Machine-learning estimates, not calculations

ML-estimated r2SCAN+rVV10 gives cubic Ag(100) on orthorhombic Co2Si(001) an interfacial work of separation of 2.42 J m-2.
ML-estimated r2SCAN+rVV10 predicts that the B-terminated CuAl2-structured W2B(001)–Ce(111) interface (remark: this method has passed no lab check, and failed one on pairs that react) has an interfacial work of separation of 3.52 J m-2.
ML-estimated r2SCAN+rVV10 predicts that hexagonal CuS(0001) on orthorhombic Cr3C(001) has an interfacial work of separation of 3.94 J m-2.
ML-estimated r2SCAN+rVV10 predicts that cubic HfIr3(111) on monoclinic SrGa4O7(100) (remark: this method failed a lab check: work of separation) has an interfacial work of separation of 2.76 J m-2.